Surrogate-model predictions

With ML-DFT-HSE06, we obtain for a pair made of a B-on-Zr substitution and interstitial Fe in baddeleyite (zirconium oxide) a binding energy E$_{b}$ for (B$_{\mathrm{Zr}}$-Fe$_{\mathrm{i}}$)$^{•••}$ from B$_{\mathrm{Zr}}^{×}$ + Fe$_{\mathrm{i}}^{•••}$ (energy cost of separating the pair) of 1.68 eV. Calculations on a pair made of substitutional N and substitutional O in germanium (Ge) with ML-DFT-HSE06 (remark: shallow levels aren't counted) yield a (0/1−) CTL above the VBM of 0.68 eV.